| Crystal | Symmetry | System | Theory | Remark | Result |
|---|---|---|---|---|---|
| LaMg$_{3}$(110) on a Cu$_{2}$ZnSiTe$_{4}$(001) substrate | - | - | ML-r2SCAN+rVV10 with HSE06 band edges | this method failed a lab check | electron barrier 0.4 eV |
| R-3c Cr2O3(0001) on R-3 MgTiO3(0001) | - | - | ML-r2SCAN+rVV10 with HSE06 band edges | - | valence offset (film less substrate) 2.0 eV |
| PbTiO$_{3}$/SrZr$_{0.75}$Hf$_{0.25}$O$_{3}$ heterojunction, strained to SrTiO$_{3}$ (001) | - | - | an ML model of a dielectric-dependent hybrid with spin–orbit coupling | this method failed a lab check | hole barrier from the first layer into the second 1.6 eV |
| ZnAl$_{6}$SiP$_{8}$ | #44 | aluminum-on-zinc antisite | ML-DD-RSH-CAM | further charges may be stable | transition level above valence band (+1/0) 2.2 eV |
| Hf$_{8}$CCo$_{7}$ | #225 | - | ML-r2SCAN meta-GGA | - | phonon-limited resistivity at 300 K 40 μΩ cm |
| Cs$_{14}$NaTi$_{5}$O$_{12}$ | #47 | - | ML-HSE06 hybrid DFT | - | estimated band gap 0.0 eV |
| Ba$_{0.5}$Ca$_{0.5}$Sn$_{0.5}$Ti$_{0.5}$O$_{3}$/CaSnO$_{3}$ heterojunction, strained to Ba$_{0.5}$Sr$_{0.5}$TiO$_{3}$ (001) | - | - | an ML model of a dielectric-dependent hybrid with spin–orbit coupling | this method failed a lab check | hole barrier from the first layer into the second 0.4 eV |
| KCuGeS$_{3}$ | #15 | - | ML-r2SCAN+rVV10 | without LO-TO splitting | highest zone-center phonon frequency 426 cm-1 |
| glassy Ti$_{16.5}$Si$_{15.8}$Ta$_{4.4}$O$_{38.6}$N$_{24.7}$ | - | - | ML-r2SCAN meta-GGA | a learned potential made the glass | formation energy -2.2 eV/atom |
| cubic ScB$_{12}$ (100) surface | - | - | ML-r2SCAN meta-GGA | - | work function 4.4 eV |
| Cs$_{4}$La$_{3}$ScSe$_{7}$S | #12 | - | ML-r2SCAN+rVV10 | - | estimated band gap 2.2 eV |
| film of crystalline VTaN$_{2}$ on a-ZrO$_{2}$ | - | - | ML-r2SCAN meta-GGA | a learned potential made the glass | unrelaxed work of separation 2.5 J/m² |
| In | R-3m | dilute Zr solute | ML-r2SCAN+rVV10 | - | heat of solution from its element 0.0 eV |
| glassy GeTeS (atomic ratio Ge:Te:S = 46:25:29) | - | - | ML-r2SCAN with HSE06's shift | a learned potential made the glass; this method failed a lab check | estimated Tauc gap 0.6 eV |
| Cs$_{2}$WF$_{6}$ | #164 | - | ML-r2SCAN+U | - | formation energy -3.0 eV/atom |
| Sr$_{6}$Ca$_{3}$Al$_{4}$Ag$_{12}$Ru$_{2}$ | #12 | - | ML-r2SCAN meta-GGA | - | shear modulus 20 GPa |
| crystalline HfTi on amorphous HfSiO4 with 4.5 O/nm² between them | - | - | ML-r2SCAN meta-GGA | a learned potential made the glass; this method failed a lab check | effective work function 3.9 eV |
| amorphous SiO$_{2}$/HfO$_{2}$ interface modified by an oxide layer of 50 at.% B and 50 at.% Ra on a cation basis | - | - | ML-r2SCAN meta-GGA | a learned potential made the glass; this method failed a lab check; the HfO2 is largely crystalline | threshold shift -0.93 V |
| Ga$_{4}$SnS$_{7}$ | #7 | - | ML-r2SCAN+rVV10 | - | bulk modulus 32 GPa |
| glassy Si$_{25.9}$Al$_{3.9}$Mg$_{3.2}$B$_{2.5}$O$_{64.5}$ | - | - | ML-r2SCAN+rVV10 | a learned potential made the glass | density 2.3 g/cm³ |
| MgIn$_{3}$Sb$_{3}$Te (01$\bar{1}$2) surface | #160 | - | ML-r2SCAN+rVV10 | - | surface energy 0.5 J/m2 |
| ReSi contact on AlN(000$\bar{1}$) | - | - | ML-r2SCAN with HSE06 band edges | this method failed a lab check | electron barrier 1.8 eV |
| KSc$_{6}$Zr$_{2}$N$_{9}$ | #164 | - | ML-r2SCAN meta-GGA | - | bulk modulus 179 GPa |
| Ba4GaO | Pmn21 | - | ML-r2SCAN meta-GGA | - | formation energy -1.1 eV/atom |
| BeAl$_{2}$TeSe$_{3}$ | #1 | - | ML-r2SCAN+rVV10 | - | mean lattice thermal conductivity with one isotope of each element at 300 K by the Boltzmann equation in r2SCAN 14 W/(m K) |
| LaSbSiO$_{6}$ | #163 | - | ML-r2SCANh | - | static dielectric constant 14 |
| IrSn2 on SiGe(110) | - | - | ML-r2SCAN meta-GGA | - | interface energy 0.7 J/m² |
| glassy SnAsS (atomic ratio Sn:As:S = 13:21:66) | - | - | ML-r2SCAN+rVV10 | a learned potential made the glass | density 3.3 g/cm³ |
| Sr2Ca2Er2NbVO12 | P21/c | - | ML-r2SCAN meta-GGA | - | mean electron effective mass 2.0 m_e |
| Sc$_{3}$CdGaS$_{7}$ | #173 | - | ML-r2SCAN meta-GGA | - | static dielectric constant 17 |
| La$_{0.5}$Y$_{0.5}$ScO$_{3}$/KTa$_{0.5}$Nb$_{0.5}$O$_{3}$ heterojunction, strained to BaTiO$_{3}$ (001) | - | - | an ML model of a dielectric-dependent hybrid with spin–orbit coupling | this method failed a lab check | hole barrier from the first layer into the second 0.0 eV |
| Y$_{2}$AlGe$_{2}$ (301) surface | #127 | - | ML-r2SCAN meta-GGA | - | work function 3.7 eV |